# Output of a DFT surrogate for materials that may not exist (not first-principles results)

compound, space group, system, theory, remark, result
BiSc3S6, Ccc2, "(100) surface, from the bulk band edges", ML-DFT-HSE06, -, valence band maximum below the vacuum level 5.99 eV
I4/mcm W5Si3(110) covered by Pmc21 AlInN2(110) [wurtzite (10-10)], -, -, ML-r2SCAN+rVV10, this method failed a lab check, work of separation W_sep 3.21 J m-2
Mg14MnTiO16, Pmmm, -, ML-r2SCAN+U, -, modulus of rigidity 124 GPa
ZrRuSi, "Pnma, #62", "paired Ru-on-Si and Si-on-Ru antisites, charge: 0", ML-DFT-r2SCAN, -, swap energy ΔE_swap for two nearby atoms 2.79 eV
amorphous Al58Hf36Si4Fe2 oxynitride with 33% N, -, -, ML-r2SCAN+rVV10, a learned potential made the glass, energy of formation -2.69 eV atom⁻¹
(001) NiMgV4O12 surface, "P-1, #2", -, ML-r2SCAN+U, -, valence band maximum below the vacuum level 7.74 eV
"SrxCa1−xSnO3 (x = 0.5)/KNbO3 interface, strained to NaNbO3 (001)", -, -, an ML model of a dielectric-dependent hybrid + SOC, this method failed a lab check, band offset VBM(Sr0.5Ca0.5SnO3) − VBM(KNbO3) -0.59 eV
LaTi3Sn2, "C2/m, #12", -, ML-DFT-r2SCAN, -, predicted electronic band gap 0.00 eV
amorphous Si52Al48 oxynitride with 17% N, -, -, an ML model of a learned potential, -, density ρ 2.65 g/cc
Tl3SiTe3, C2/c, -, ML-DFT-r2SCAN, -, ion-clamped dielectric constant (r²SCAN) 11.1
R-3m Bi(01-15) covered by P21/c Ca3WO6(010), -, -, ML-r2SCAN+rVV10, this method failed a lab check, work of separation W_sep 0.51 J m-2
Ba6Hf5TiO18, "Cmmm, #65", -, ML-DFT-r2SCAN, -, hole eff. mass 2.34 m_0
Ca9Lu7B14I3O39, P-1, at 300 K, ML-r2SCAN+U, -, monoisotopic lattice thermal conductivity 1.87 W/mK
(20-21) Sc2Co12B7 surface, "P-6, #174", -, ML-DFT-r2SCAN, -, adsorption energy of COOH calculated with the r²SCAN functional -2.38 eV
Ca2CuAu, Cmcm, -, ML-r2SCAN+rVV10, -, modulus of rigidity 21.5 GPa
(010) HgGa2SnAs4 surface, "Pmn21, #31", -, ML-DFT-r2SCAN, -, surface energy per unit area 0.42 J m-2
TaPdPt2, I4/mmm, (114) surface, an ML model of the study of adsorption in HSE06 (starting from r2SCAN's structures), -, HSE06 adsorption energy of OH -1.15 eV
RbSb2BrF8, "P21/c, #14", -, ML-r2SCAN+rVV10, -, predicted electronic band gap 3.69 eV
(105) FrRb2Au3 surface, "P4/mmm, #123", from the bulk band edges, ML-DFT-HSE06, -, valence band maximum below the vacuum level 3.05 eV
CeNi2Si3, "R3c, #161", -, ML-DFT-r2SCAN, -, predicted electronic band gap 0.00 eV
Cs3ZnBr5, I4/mcm, -, ML-DFT-HSE06, -, high-frequency relative permittivity 2.83
"SiTiOxNy glass (Si:Ti = 81:19, O:N = 78:22)", -, -, ML-DFT-r2SCAN, a learned potential made the glass, εs 6.62
amorphous P56Ga44, -, -, ML-DFT-r2SCAN, a learned potential made the glass, εs 15.0
"YScZrHfOxNy glass (Y:Sc:Zr:Hf = 42:30:21:7, O:N = 75:25)", -, -, ML-r2SCAN+rVV10, a learned potential made the glass, density ρ 5.21 g/cc
Ba2Zr4BiO12, "Imm2, #44", -, "ML-HSE06, on the structure from r2SCAN", -, high-frequency dielectric constant (HSE06) 4.63
BaPtCu, P-6m2, (20-21) surface, ML-RPBE, -, RPBE ΔE_ads(*H) -0.37 eV
Sr3BiIrO6, C2/c, "(111) surface, from the bulk band edges", ML-DFT-HSE06, -, valence band maximum below the vacuum level 3.20 eV
amorphous Si58La26Al16 oxide, -, -, ML-r2SCAN with HSE06's shift, a learned potential made the glass; this method failed a lab check, predicted Tauc gap 6.55 eV
Mg4Rh4Ge3, "C2/c, #15", -, ML-DFT-r2SCAN, -, Drude plasma energy ħΩ_p 3.16 eV
ErSi on AlN(10-10), -, -, ML-DFT-r2SCAN, -, interfacial energy 1.81 J m-2
Sc5ThN5, "C2/m, #12", "diffusion of interstitial N, path: the easiest", ML-r2SCAN on a learned potential's paths, -, activation energy for migration 2.34 eV
Hf2TiBeTe2, "P42/mnm, #136", -, ML-r2SCAN+rVV10, -, ΔHf -0.59 eV atom⁻¹